Learned estimates of DFT results for materials that may not exist (not first-principles results).

Crystal	Space group	Method	Crystal density [g/cc]
tetragonal Pt5Sc4Zr	P4/mmm	ML-r2SCAN	11.6
monoclinic CaIr5Zr4	Cm	ML-r2SCAN	12.0
triclinic AuIn7O24Y8	P-1	ML-r2SCAN	6.65
hexagonal RbScTe2	P6_3/mmc	ML-r²SCAN+rVV10	4.78
orthorhombic P7Sb3Y25	Cmce	ML-r²SCAN+rVV10	5.00
hexagonal CoGa3Si2Y3	P-62m	ML-r2SCAN	5.87
orthorhombic AlS5SbSr2	Cmc2_1	ML-r²SCAN+rVV10	3.75
monoclinic Ni4PdPt	C2/m	ML-r2SCAN	12.2